ML-r2SCAN+rVV10 gives Cmcm Y3Ge4(001) on I-4 Cu2ZnSnS4(100) (remark: this method failed a lab check) a W_sep of 1.79 J/m2.